Compound  Symmetry  System  Functional  Remark  Result
Bi₃Ta₁₂AlO₃₆  Cm, No. 8  (111̄)-oriented surface  ML-r²SCAN  -  surface energy γ 0.98 J m⁻²
K₃NdV₂O₈  P2₁/m, No. 11  K hopping between interstitial positions, ion charge: 2, path: the easiest  ML-r²SCAN on a learned potential's paths  -  migration energy barrier 0.20 eV
AgNi(BO₄)₂  C2/m, No. 12  -  ML-r²SCAN  -  estimated E_g 0.10 eV
CaInAlSe₄  I4̄, No. 82  neutral In monovacancy (V_In), in the indium-rich limit  ML-r²SCAN+rVV10  -  formation energy E_f 4.14 eV
BaPdAs  P2₁3, No. 198  -  ML-r²SCAN  -  modulus of rigidity (G) 21.4 GPa
CdZnP₄  P4₁, No. 76  -  ML-HSEsol  -  static relative permittivity 9.9
CrB-type TaB (111)/tetragonal BaO₂ (110), lattice match 3  -  -  ML-r²SCAN+rVV10  this method failed a lab check  work of separation per unit area 3.14 J m⁻²
CsRb2Al3Hg6Se12  P-1  -  ML-HSE  -  estimated E_g 2.15 eV
Y₄ZrV₂Ga₆Pd₉  C2/m, No. 12  -  ML-r²SCAN  -  modulus of rigidity (G) 44.6 GPa
Sr₃Ni₆Pd₈Pt₂  P6₃/mmc, No. 194  -  ML-r²SCAN  -  free-carrier plasma frequency 2.99 eV
Sn₈Se₄S₃O  P2₁, No. 4  -  ML-r²SCAN+rVV10  -  modulus of rigidity (G) 16.3 GPa
K₄Ru₂OCl₁₀  I4/mmm, No. 139  -  ML-r²SCAN+rVV10  -  average electron effective mass 18.6 m_e